Rough figures, taken from calculations and perturbed at random

At the approximate hybrid DFT (HSE06) level, a vacancy on the Si sublattice next to vanadium incorporated on the Si sublattice in 4H-SiC [P6<sub>3</sub>mc] (remark: vanadium_Si–v_Si can rearrange into a lower defect; v_Si can rearrange into a lower defect) shows a binding energy (positive if they attract) (vanadium_Si(-1) + v_Si(-1) → vanadium_Si–v_Si(-2)) of 0.14 eV.

At the approximate hybrid DFT (HSE06) level, the H<sub>i</sub>–H<sub>i</sub> pair in monoclinic HfO<sub>2</sub> [P2<sub>1</sub>/c] shows a binding energy (positive if they attract) (Fermi level at mid-gap) of -0.35 eV.

According to approximate DFT (r2SCAN), interstitial P (P<sub>i</sub>) diffusion in tetragonal SrTiO<sub>3</sub> (net charge +5) has a migration barrier (in all three dimensions) of 2.55 eV.

According to approximate hybrid DFT (HSE06), the Mg<sub>Ga</sub>–Ga<sub>As</sub> pair in zinc-blende GaAs [F-43m] has a binding energy (positive if they attract) (Ga_As(+1) + Mg_Ga(-1) + 3 h⁺ → Ga_As–Mg_Ga(+3)) of 0.48 eV.

According to approximate hybrid DFT (HSE06), the P<sub>Ge</sub>–Bi<sub>Ge</sub> pair in diamond-cubic Ge has a binding energy (positive if they attract) (Bi_Ge(+1) + P_Ge(+1) → Bi_Ge–P_Ge(+2)) of -0.34 eV.

At the approximate hybrid DFT (HSE06) level, the V<sub>Sb</sub>–Ga<sub>Sb</sub> pair in zinc-blende GaSb [F-43m] (remark: Ga_Sb–v_Sb(0) may not be converged; Ga_Sb–v_Sb can rearrange into a lower defect) shows a transition level above valence band (0/-1) of -0.13 eV.

According to approximate hybrid DFT (HSE06), the V<sub>O</sub>–Hf<sub>Zr</sub> pair in monoclinic ZrO<sub>2</sub> has a transition level above valence band (+2/+1) of 3.71 eV.

According to approximate hybrid DFT (HSE06), Be on Ga's site next to P on N's site in wurtzite GaN [P63mc] (remark: Be_Ga–P_N can rearrange into a lower defect) has a binding energy (positive if they attract) (between neutral defects) of 1.1 eV.

According to approximate hybrid DFT (HSE06), the O<sub>i</sub>–Ge<sub>Al</sub> pair in alpha-Al<sub>2</sub>O<sub>3</sub> [R-3c] has a binding energy (positive if they attract) (between neutral defects) of 2.11 eV.

At the approximate hybrid DFT (HSE06) level, the Si<sub>N</sub>–O<sub>N</sub> pair in beta-Si<sub>3</sub>N<sub>4</sub> (remark: the host may rearrange around O_N(0)) shows a binding energy (positive if they attract) (O_N(0) + Si_N(-1) → O_N–Si_N(-1)) of 1.19 eV.

According to approximate hybrid DFT (HSE06), the In<sub>Si</sub>–B<sub>Si</sub> pair in diamond cubic Si has a transition level above valence band (-1/-2) of 0.52 eV.

At the approximate hybrid DFT (HSE06) level, Ge on C's site next to Mg on C's site in C [Fd-3m] shows a binding energy (positive if they attract) (Fermi level at the valence band's top) of 1.68 eV.

According to approximate hybrid DFT (HSE06), the V<sub>O</sub>–Sn<sub>In</sub> pair in bixbyite In<sub>2</sub>O<sub>3</sub> has a binding energy (positive if they attract) (Fermi level at mid-gap) of -0.81 eV.

According to approximate hybrid DFT (HSE06), C on B's site next to C on N's site in h-BN [P63/mmc] has a binding energy (positive if they attract) (C_B(+1) + C_N(-1) → C_B–C_N(0)) of 2.58 eV.

At the approximate hybrid DFT (HSE06) level, Cl on S's site next to Cl on S's site in 2H-MoS2 [P63/mmc] shows a binding energy (positive if they attract) (Cl_S(0) + Cl_S(0) → Cl_S–Cl_S(0)) of 0.8 eV.

At the approximate hybrid DFT (HSE06) level, the N<sub>O</sub>–Al<sub>Ga</sub> pair in InGaZnO<sub>4</sub> [P2/m] (chemically ordered alloy) shows a transition level above valence band (0/-1) of 2 eV.